Machine-learning estimates, not calculations

ML-estimated HSE gives a substitutional Al impurity at the Hf site paired with a substitutional Ni impurity at the Hf site in monoclinic HfO2 (space group P2_1/c) a pairing energy (positive means attraction) for neutral pair from neutral constituents of 0.98 eV.